Surrogate-model predictions for materials that may not exist (not calculations):

Formula & Symmetry & Case & Method & Remark & Result \\
\hline
Na$_{16}$Ga$_8$AlB$_7$S$_{32}$(101) slab & I-4, No. 82 & - & ML-DFT (r2SCAN) & - & surface energy σ 0.41 J m-2 \\
Y in contact with a-Al$_2$O$_3$ & - & - & ML-DFT (r2SCAN) & a learned potential made the glass & unrelaxed W$_{ad}$ 4.11 J m-2 \\
Ni$_4$InGe & Pmc2$_1$, No. 26 & - & ML-DFT (r2SCAN) & - & intraband plasma frequency 2.97 eV \\
Lu$_3$Ta$_6$MoPt$_3$W$_3$ & Pmm2, No. 25 & - & ML-DFT (r2SCAN) & - & intraband plasma frequency 3.15 eV \\
rhombohedral TiNb$_3$O$_6$(10-11)/monoclinic ZrSe$_3$(001) heterojunction & - & - & ML-r2SCAN+rVV10 with HSE06 band edges & - & VBM of TiNb$_3$O$_6$ relative to ZrSe$_3$ 0.08 eV \\
Ni7Mn23O40 & P-1 & - & ML-r2SCAN+U & - & effective mass (holes) 4.1 m0 \\
film of cubic YbIn(100) on hexagonal Al$_5$C$_3$N(0001) & - & - & ML-r2SCAN+rVV10 with HSE06 band edges & this method failed a lab check & electron Schottky barrier 0.37 eV \\
Ca3AgGa4Se6 & C2/m & - & ML-r2SCAN+rVV10 & - & formation energy per atom -1.18 eV per atom \\
CaSb$_2$O(OH)$_6$·2H$_2$O(110) slab & P-1, No. 2 & from the bulk band edges & ML-hybrid DFT (HSE06) & - & E$_{vac}$ − E$_{VBM}$ 6.49 eV \\
Ba2InRu2O10 & Pca21 & - & ML-r2SCAN+U & - & elastic shear modulus 26.7 GPa \\
Ba3Se2O9 & C2/c & (10-1) surface & ML-DFT (r2SCAN) & - & E$_{vac}$ − E$_{VBM}$ 5.90 eV \\
Cr(110) on a SrO(110) substrate & - & - & ML-r2SCAN+rVV10 with HSE06 band edges & - & electron Schottky barrier 0.90 eV \\
film of trigonal PtSe$_2$(0001) on cubic LiF(100) & - & - & ML-r2SCAN+rVV10 with HSE06 band edges & this method failed a lab check & electron Schottky barrier 5.58 eV \\
MnCd$_2$PtN & P4/mmm, No. 123 & - & ML-DFT (r2SCAN) & - & K$_0$ 133 GPa \\
YSc3Te6 & Pm & (011) surface, from the bulk band edges & ML-r2SCAN+rVV10 & - & E$_{vac}$ − E$_{VBM}$ 5.21 eV \\
TaRu on GaN(000-1) & - & - & ML-r2SCAN with HSE06 band edges & this method failed a lab check & electron Schottky barrier 0.66 eV \\
amorphous C$_{0.82}$H$_{0.18}$ (density 2.174 g/cm³) & - & - & ML-r2SCAN+rVV10 & a learned potential made the glass & formation energy per atom 0.41 eV per atom \\
MnGe$_3$O$_8$ & Cmmm, No. 65 & - & ML-DFT (r2SCAN) & - & electron effective mass 1.50 m0 \\
Sr3Pd2PtSn3 & P-62m & - & ML-DFT (r2SCAN) & - & elastic shear modulus 28.8 GPa \\
amorphous Ge$_{0.78}$B$_{0.22}$O$_{1.28}$N$_{0.4}$ & - & - & ML-DFT (r2SCAN) & a learned potential made the glass & static relative permittivity 6.90 \\
tetragonal TbVO$_4$(100)/tetragonal In$_2$S$_3$(001) heterojunction & - & - & ML-r2SCAN+rVV10 with HSE06 band edges & 4f levels left out & VBM of TbVO$_4$ relative to In$_2$S$_3$ -2.27 eV \\
amorphous Zr67Mo20Sr13 oxide & - & - & ML-r2SCAN+rVV10 & a learned potential made the glass & E-modulus 101 GPa \\
amorphous Ge$_{42}$Sb$_{28}$Te$_{20}$Se$_{10}$ & - & - & ML-r2SCAN+rVV10 & a learned potential made the glass & E-modulus 35.7 GPa \\
Al$_3$Sc(111) on a LaGaO$_3$(100) substrate & - & - & ML-r2SCAN+rVV10 & this method failed a lab check & work of separation 1.69 J m-2 \\
RhAuGa$_4$ & Imma, No. 74 & - & ML-DFT (r2SCAN) & - & K$_0$ 110 GPa \\
MgPdY$_{11}$ & C2/m, No. 12 & - & ML-DFT (r2SCAN) & - & intraband plasma frequency 1.59 eV \\
amorphous Ca70In30 oxide & - & - & ML-r2SCAN+rVV10 & a learned potential made the glass & formation energy per atom -2.59 eV per atom \\
La$_4$Y$_4$CuAg$_4$Pd$_3$ & P4mm, No. 99 & - & ML-DFT (r2SCAN) & - & estimated band gap 0.00 eV \\
NaGa$_5$I$_6$ & C2/m, No. 12 & - & ML-r2SCAN+rVV10 & - & electron effective mass 0.31 m0 \\
amorphous As$_{55}$Te$_{34}$Si$_6$Ga$_5$ & - & - & an ML model of a learned potential & - & ρ 4.95 g/cm³ \\
ZnCdSn$_3$Se$_2$S$_6$ & P2$_1$/c, No. 14 & temp. 300 K & ML-r2SCAN+rVV10 & - & isotopically pure κ$_{ph}$ 2.28 W/mK \\
MgGeO$_3$(0001) slab & R-3, No. 148 & - & ML-r2SCAN+rVV10 & - & E$_{vac}$ − E$_{VBM}$ 5.79 eV \\